Learned estimates of DFT results for real and hypothetical materials:

Crystal; Space group; Method; Estimated band gap [eV]
Sc₃Au₄Zn₂; #139; ML-r²SCAN; 0.0
Zr₈Sc₇V₂In₂₁Co₇; #71; ML-r²SCAN; 0.0
gallium orthophosphate (GaPO₄); #152; ML-TASK; 6.9
Ti2Tl3InGe2; I4/mmm; ML-r²SCAN; 0.0
GaTiSbO₆; #60; ML-r²SCAN; 2.8
Rb₂Gd₂Bi₂Se₄O₁₉; #2; ML-r²SCAN; 4.1
Zr₄NiPTe₂; #10; ML-r2SCAN+rVV10; 0.0
SbGa(PO₄)₂; #2; ML-r2SCAN+U; 4.5